Learned estimates of DFT results for materials that may not exist:

Calculations on the AuAgBr$_4$ bilayer with ML-r2SCAN+rVV10 (remark: this method failed a lab check) yield a work of adhesion (W$_{ad}$) of 0.25 J m⁻². Calculations on Ba2NdAlO5 (space group P21) with ML-DFT-r2SCAN yield a high-frequency dielectric constant ε$_∞$ (r2SCAN) of 3.7. With ML-HSE06 + SOC, we obtain for the junction between GaSb and Al$_{0.5625}$Ga$_{0.4375}$As$_{0.5}$Sb$_{0.5}$, (001) orientation, at the in-plane lattice constant of In$_{0.375}$Al$_{0.625}$As (remark: this method failed a lab check) a CBO (Al$_{0.5625}$Ga$_{0.4375}$As$_{0.5}$Sb$_{0.5}$ relative to GaSb) of 0.1 eV. With ML-r2SCAN+U and HSE06, we obtain for GeFeTi$_4$O$_{10}$ (space group Pmmn) a high-frequency relative permittivity of 5.1. Calculations on a single Ge ↔ Zn site swap in willemite-type Zn$_2$GeO$_4$ (charge: 0) with ML-DFT-r2SCAN yield a close anti-site pair energy of 2.0 eV. With ML-r2SCAN+rVV10, we obtain for BaCaMnSe3 (space group Cmcm) a predicted band gap of 1.9 eV. Calculations on a neutral Ba monovacancy in Ba$_8$S$_7$OF$_8$ (space group C2/m) (Ba-rich) with ML-DFT-r2SCAN yield a formation energy of 7.2 eV. With ML-HSE06 + SOC, we obtain for the junction between GaAs and SiGe (Ge content 96.875%), (001) orientation, at the in-plane lattice constant of GaAs (remark: this method failed a lab check) a VBO (GaAs relative to Si$_{0.03125}$Ge$_{0.96875}$) of -0.6 eV. With ML-r2SCAN+rVV10, we obtain for bilayer AuSe (remark: this method failed a lab check) a work of adhesion (W$_{ad}$) of 0.40 J m⁻². Calculations on NbNi$_2$Se$_3$ (space group P2$_1$/m) with ML-r2SCAN+rVV10 yield a ΔH$_f$ of -0.6 eV per atom. Calculations on a CaZrSe$_3$(001) slab (space group Pnma) with an ML model of the study of adsorption in HSE06 (starting from r2SCAN's structures) yield a HSE06 ΔE$_{ads}$(F) of 0.1 eV. With an ML model of a dielectric-dependent hybrid + SOC, we obtain for the junction between YInO$_3$ and CaTiO$_3$, (001) orientation, at the in-plane lattice constant of NaSbO$_3$ (remark: this method failed a lab check) a VBO (YInO$_3$ relative to CaTiO$_3$) of 0.3 eV. Calculations on amorphous In17Se46S23Te14 with ML-r2SCAN+rVV10 (remark: a learned potential made the glass) yield an E$_{form}$ of -0.2 eV per atom. With ML-DFT-r2SCAN, we obtain for MgAl$_2$CrGa$_2$Co$_2$ (space group Fm$\bar{3}$m) a bulk modulus K of 117 GPa. Calculations on La$_4$Ga$_2$AsN$_5$ (space group C2/c) with ML-r2SCAN+rVV10 yield a bulk modulus K of 103 GPa. With ML-DFT-r2SCAN, we obtain for the (0001) surface of ScAu3S6 (space group P-31c) an E$_{vac}$ − E$_{VBM}$ of 6.5 eV. With ML-r2SCAN+U, we obtain for Li$_2$VO$_3$ (space group Cc) a predicted band gap of 1.1 eV. Calculations on C$_5$H$_{14}$AsF$_3$O$_2$Nb$_2$ (space group P$\bar{1}$) with ML-r2SCAN+rVV10 yield an electron effective mass m* of 16 m_0. Calculations on a C$_{12}$H$_{12}$N$_2$O$_4$S$_2$(110) slab (space group C2/c) with ML-r2SCAN+rVV10 yield a specific surface energy of 0.1 J m⁻². With ML-DFT-r2SCAN, we obtain for BiZnF$_5$ (space group C2/c) (remark: without LO-TO splitting) a highest Γ-point phonon frequency of 519 cm-1. Calculations on P63/mmc Re(0001) on I41/amd ThSiO4(110), fit 2 with ML-r2SCAN+rVV10 with HSE06 band edges (remark: this method failed a lab check) yield an E$_c$ − E$_F$ at the interface of 2.3 eV. With ML-r2SCAN+rVV10, we obtain for Mo$_2$H$_{32}$C$_{31}$O$_{14}$ (space group P3$_1$21) a m$_h$ of 16 m_0. Calculations on Sr$_{10}$Sn$_6$Cl$_2$O$_{27}$ (space group Cmc2$_1$) with ML-HSE06, on the structure from r2SCANh yield a HSE06 electronic dielectric constant of 3.3. Calculations on a La$_2$Zr$_9$GeP$_4$(110) slab (space group Immm) with ML-DFT-r2SCAN yield a work function Φ of 3.2 eV.